Estimated by a model fitted to DFT

We ran estimated r2SCAN+rVV10 on ScGe2(010) [Cmcm]/CuInTe2(110) [I-42d] (remark: this method failed a lab check: work of separation) and found that its work of separation is 1.23 J/m².
When P6/mmm TiB2(10-11) on I-4 ZnAl2Se4(100) is calculated with estimated r2SCAN+rVV10 (remark: this method failed a lab check: work of separation), the work of separation is 0.85 J/m².
When LaRh2(100) [Fd-3m]/Ti(0001) [P63/mmc] is calculated with estimated r2SCAN+rVV10, the work of separation is 4.25 J/m².
We ran estimated r2SCAN+rVV10 on BaTiO3(100) [Amm2]/HfO2(001) [P42/nmc] and found that its work of separation is 1.65 J/m².
We ran estimated r2SCAN+rVV10 on I4/m Nb5Te4(100) on Im-3m Mo(110) and found that its work of separation is 1.58 J/m².
We ran estimated r2SCAN+rVV10 on V(111) [Im-3m]/SiS2(100) [Ibam] (remark: this method failed a lab check: work of separation) and found that its work of separation is 2.86 J/m².
When P63/mmc Hf(0001) on Pnma PbBr2(001) is calculated with estimated r2SCAN+rVV10 (remark: this method failed a lab check: work of separation), the work of separation is 1.83 J/m².
We ran estimated r2SCAN+rVV10 on P4/mmm BaNb7O9(001) on Fm-3m YSb(100) and found that its work of separation is 1.45 J/m².
When CaPtO3(010) [Cmcm]/Ca2PI(0001) [R-3m] is calculated with estimated r2SCAN+rVV10, the work of separation is 1.83 J/m².
When PdAs2(110) [Pa-3]/FeSe2(010) [Pnnm] is calculated with estimated r2SCAN+rVV10 (remark: this method failed a lab check: work of separation), the work of separation is 1.33 J/m².
We ran estimated r2SCAN+rVV10 on ScSe(100) [Fm-3m]/RuGe(100) [P213] (remark: this method failed a lab check: work of separation) and found that its work of separation is 2.11 J/m².
We ran estimated r2SCAN+rVV10 on W(110) [Im-3m]/ZrCoBi(110) [F-43m] (remark: this method failed a lab check: work of separation) and found that its work of separation is 4.07 J/m².
We ran estimated r2SCAN+rVV10 on SrMg(111) [Pm-3m]/MoSe2(0001) [P63/mmc] (remark: this method failed a lab check: work of separation) and found that its work of separation is 0.94 J/m².
When PtAl(110) [P213]/Rh(111) [Fm-3m] is calculated with estimated r2SCAN+rVV10, the work of separation is 3.83 J/m².
We ran estimated r2SCAN+rVV10 on P213 CoSi(100) on F-43m BeTe(100) (remark: this method failed a lab check: work of separation) and found that its work of separation is 1.42 J/m².
When Ag3Sn(001) [Pmmn]/Pd3S(111) [Cmcm] is calculated with estimated r2SCAN+rVV10, the work of separation is 2.44 J/m².
We ran estimated r2SCAN+rVV10 on Hf2S(0001) [P63/mmc]/Gd2BiO2(101) [I4/mmm] and found that its work of separation is 3.01 J/m².
When Im-3m Mo(110) on P-4m2 CdZnTe2(100) [zincblende (110)] is calculated with estimated r2SCAN+rVV10 (remark: this method failed a lab check: work of separation), the work of separation is 2.02 J/m².
When CaS(100) [Fm-3m]/FeSi(100) [P213] is calculated with estimated r2SCAN+rVV10, the work of separation is 1.02 J/m².
We ran estimated r2SCAN+rVV10 on Y(0001) bonded to La2O3(0001) (remark: this method failed a lab check: a work of adhesion's change between two substrates) and found that its work of separation is 1.55 J/m².
We ran estimated r2SCAN+rVV10 on Tm(0001) [P63/mmc]/V8N(100) [P42/mnm] and found that its work of separation is 3.76 J/m².
We ran estimated r2SCAN+rVV10 on Rh(111) on Si-ended RuSi(111) (caesium chloride structure) (remark: this method has passed no lab check, and failed one on pairs that react) and found that its work of separation is 4.61 J/m².
We ran estimated r2SCAN+rVV10 on Co2MnGe(111) [Fm-3m]/NbAs2(20-1) [C2/m] and found that its work of separation is 3.21 J/m².
When TaSe3(10-1) [P21/m]/TaB(010) [Cmcm] is calculated with estimated r2SCAN+rVV10, the work of separation is 2.53 J/m².